These calculated values have been blurred a little, so none is exact

With approximate r2SCAN, we obtain for interstitial Cr atoms carrying total charge +3 in wurtzite GaN (unpaired electrons: 3) a diffusion barrier (within the (0 0 1) plane) of 2.05 eV.